Predictions of a model fitted to DFT (not first-principles results):

ML-r²SCAN predicts that Ru3Ni5 [No. 65] has an elastic stiffness constant C66 of 160.3 GPa.
ML-r²SCAN predicts that Mg5Al4 [No. 12] has an elastic stiffness constant C66 of 27.7 GPa.
ML-r²SCAN predicts that LaPdAu3 [P21/m] has an elastic stiffness constant C66 of 29.2 GPa.
ML-r2SCAN+rVV10 and PBEsol+U predicts that MnIn2Se2Te2 [C2] has an elastic stiffness constant C66 of 21.3 GPa.
ML-r2SCAN+rVV10 predicts that C13H12Br2O [P-1] has an elastic stiffness constant C66 of 6.1 GPa.
ML-r²SCAN gives Mg5Rh6As [No. 71] an elastic stiffness constant C66 of 79.3 GPa.
ML-r2SCAN+rVV10 gives Sc2YAs2 [C2/m] an elastic stiffness constant C66 of 54.5 GPa.
ML-r²SCAN gives Sc6MoPd [No. 139] an elastic stiffness constant C66 of 42.4 GPa.
ML-r²SCAN gives Ca2OZn2 [No. 71] an elastic stiffness constant C66 of 40.2 GPa.
ML-r²SCAN gives La3Mn4Ga2 [No. 12] an elastic stiffness constant C66 of 35.7 GPa.
ML-r²SCAN predicts that Sr2Zn4GaSi3 [No. 12] has an elastic stiffness constant C66 of 40.5 GPa.
ML-r²SCAN predicts that BaSrHfTeS5 [No. 8] has an elastic stiffness constant C66 of 18.8 GPa.